Predictions of a model fitted to DFT (not first-principles results)

crystal, space group, system, method, remark, energy of formation for net charge +1 with the electron chemical potential at the VBM [eV]
CaHgTi2O6, I-42m, "Er on Hg's site, in the growth that favours it most", ML-r2SCAN with HSE06 band edges, further charges may be stable, -1.75
AgHg2GaS4, I-42m, "Hg-on-Ag antisite defect, at the chemical potential limit most favorable to the defect", ML-r2SCAN with HSE06 band edges, further charges may be stable, -0.97
Ca3VN3, Cmcm, "S incorporated on the N sublattice, at the chemical potential limit most favorable to the defect", ML-r2SCAN with HSE06 band edges, further charges may be stable, 0.96
Co2Hf2NbN5, Cmc21, "H interstitial, at the chemical potential limit most favorable to the defect", ML-r2SCAN with HSE06 band edges, further charges may be stable, 0.40
Zn2VN3, Cmc21, "N interstitial, at the chemical potential limit most favorable to the defect", ML-r2SCAN with HSE06 band edges, further charges may be stable, 2.48
Zn2SeTe, R3m, "N on Te's site, in the growth that favours it most", ML-r2SCAN with HSE06 band edges, further charges may be stable, 3.32
Cu2CdGeTeSe3, Cm, "Ti on Cd's site, in the growth that favours it most", ML-r2SCAN+rVV10 with HSE06 band edges, further charges may be stable, 0.73
BeO, P42/mnm, "interstitial H, in the growth that favours it most", ML-r2SCAN with HSE06 band edges, further charges may be stable, -1.41
CdZnS2, P-4m2, "H interstitial, at the chemical potential limit most favorable to the defect", ML-r2SCAN with HSE06 band edges, further charges may be stable, 0.20
ZnPdF6, R-3, "S incorporated on the F sublattice, at the chemical potential limit most favorable to the defect", ML-r2SCAN with HSE06 band edges, further charges may be stable, 4.49
Ca3TeO6, P21/c, "P on O's site, in the growth that favours it most", ML-r2SCAN with HSE06 band edges, further charges may be stable, 3.90
TeSeO4, Cc, "interstitial H, in the growth that favours it most", ML-r2SCAN with HSE06 band edges, further charges may be stable, -1.40
Hf7TiO16, P1, "Ti vacancy, at the chemical potential limit most favorable to the defect", ML-r2SCAN with HSE06 band edges, further charges may be stable, 4.93
TaO2, P21/c, "Ta vacancy, in the growth that favours it most", ML-r2SCAN with HSE06 band edges, further charges may be stable, 1.88
LiBeP, P4/nmm, "S on P's site, in the growth that favours it most", ML-r2SCAN with HSE06 band edges, further charges may be stable, -0.04
BiTl2GaS6, P21/m, "Bi vacancy, at the chemical potential limit most favorable to the defect", ML-r2SCAN+rVV10 with HSE06 band edges, further charges may be stable, 0.59